Estimates for ideal, clean interfaces

trigonal Ag<sub>2</sub>BaS<sub>2</sub>(10-11)/trigonal SrMg<sub>2</sub>Sb<sub>2</sub>(0001) stack by surrogate r2SCAN+rVV10 -> work of separation 0.82 J/m²
P63/mcm Sc5Ge3(10-10) on P-3m1 La2O2Se(01-11) by surrogate r2SCAN+rVV10 (remark: this method failed a lab check: work of separation) -> work of separation 1.51 J/m²
tetragonal BaSe<sub>3</sub>(100)/rhombohedral RbTbS<sub>2</sub>(0001) stack by surrogate r2SCAN+rVV10 -> work of separation 0.43 J/m²
Fm-3m TiN(100) on P42/mnm CoGa3(100) by surrogate r2SCAN+rVV10 -> work of separation 1.57 J/m²
P63/mmc Tb(0001) on P-3m1 PtSe2(0001) by surrogate r2SCAN+rVV10 -> work of separation 2.44 J/m²
hexagonal NiSb(10-10)/rhombohedral RbErO<sub>2</sub>(10-14) stack by surrogate r2SCAN+rVV10 (remark: this method failed a lab check: work of separation) -> work of separation 0.55 J/m²
fcc Pd(100)/orthorhombic Zr<sub>3</sub>AlN(010) stack by surrogate r2SCAN+rVV10 -> work of separation 5.28 J/m²
MAX-phase Ti<sub>2</sub>AlN(10-10)/orthorhombic NbB(010) stack by surrogate r2SCAN+rVV10 -> work of separation 2.49 J/m²
I4/mmm MoSi2(001) on P-62m Pt2Ge(10-10) by surrogate r2SCAN+rVV10 -> work of separation 3.62 J/m²
tetragonal BaHfN<sub>2</sub>(001)/tetragonal BaTiO<sub>3</sub>(100) stack by surrogate r2SCAN+rVV10 -> work of separation 3 J/m²
pyrite-type PdSb<sub>2</sub>(110)/fcc Rh(111) stack by surrogate r2SCAN+rVV10 -> work of separation 2.92 J/m²
Pnma SrRuO3(100) on Fm-3m Pt(110) by surrogate r2SCAN+rVV10 -> work of separation 2.8 J/m²
orthorhombic ZrPtGe(100)/rhombohedral LaCuO<sub>3</sub>(01-12) stack by surrogate r2SCAN+rVV10 -> work of separation 7.79 J/m²
hexagonal YGa<sub>2</sub>(0001)/cubic Rb<sub>2</sub>PbCl<sub>6</sub>(111) stack by surrogate r2SCAN+rVV10 (remark: this method failed a lab check: work of separation) -> work of separation 3.49 J/m²
rhombohedral RbLuSe<sub>2</sub>(10-14)/rhombohedral RbLuS<sub>2</sub>(10-14) stack by surrogate r2SCAN+rVV10 -> work of separation 0.97 J/m²
monoclinic BiVO<sub>4</sub>(010)/cubic Ca<sub>3</sub>BiN(100) stack by surrogate r2SCAN+rVV10 -> work of separation 1.76 J/m²
monoclinic TaTe<sub>2</sub>(20-1)/fcc Co(110) stack by surrogate r2SCAN+rVV10 -> work of separation 1.56 J/m²
Im-3m Li(100) on Pnma Sr2Ge(100) by surrogate r2SCAN+rVV10 (remark: this method failed a lab check: work of separation) -> work of separation 0.85 J/m²
orthorhombic Pd<sub>3</sub>S(001)/hexagonal Ni<sub>3</sub>N(10-11) stack by surrogate r2SCAN+rVV10 -> work of separation 3.16 J/m²
orthorhombic SrSn(010)/cementite-type Cr<sub>3</sub>C(001) stack by surrogate r2SCAN+rVV10 -> work of separation 2.13 J/m²
1:2 ordered perovskite Ba<sub>3</sub>MgNb<sub>2</sub>O<sub>9</sub>(01-11)/rutile CoF<sub>2</sub>(100) stack by surrogate r2SCAN+rVV10 -> work of separation 0.76 J/m²
MAX-phase Ti<sub>2</sub>AlN(10-10)/hexagonal MoSe<sub>2</sub>(0001) stack by surrogate r2SCAN+rVV10 (remark: this method failed a lab check: work of separation) -> work of separation 0.66 J/m²
tetragonal Bi<sub>2</sub>O<sub>2</sub>Te(112)/monoclinic Ca<sub>3</sub>V<sub>2</sub>O<sub>8</sub>(100) stack by surrogate r2SCAN+rVV10 -> work of separation 1.18 J/m²
WC-type MoP(10-10)/hexagonal Mg(0001) stack by surrogate r2SCAN+rVV10 -> work of separation 2.11 J/m²
L21 Co<sub>2</sub>FeAl(111)/α-SrBr<sub>2</sub>(100) stack by surrogate r2SCAN+rVV10 (remark: this method failed a lab check: work of separation) -> work of separation 0.91 J/m²
tetragonal Hf<sub>3</sub>Te<sub>2</sub>(001)/cubic FeNi<sub>3</sub>(111) stack by surrogate r2SCAN+rVV10 -> work of separation 1.19 J/m²
Pm-3m KTaO3(110) on Fm-3m CaF2(110) by surrogate r2SCAN+rVV10 -> work of separation 1.14 J/m²
Immm Nb3B4(001) on P21/c TaON(100) by surrogate r2SCAN+rVV10 (remark: this method failed a lab check: work of separation) -> work of separation 2.72 J/m²
I4/mcm Mo5Ge3(110) on Fm-3m NaI(100) by surrogate r2SCAN+rVV10 (remark: this method failed a lab check: work of separation) -> work of separation 0.67 J/m²
cubic Mo<sub>3</sub>Si(110)/tetragonal Mo<sub>5</sub>Si<sub>3</sub>(110) stack by surrogate r2SCAN+rVV10 -> work of separation 5.18 J/m²
Fm-3m Ni(111) on Fm-3m HfO2(111) by surrogate r2SCAN+rVV10 (remark: this method failed a lab check: work of separation) -> work of separation 1.22 J/m²
Pm-3m HfRu(110) on Pnma ZrGe(110) by surrogate r2SCAN+rVV10 -> work of separation 3.06 J/m²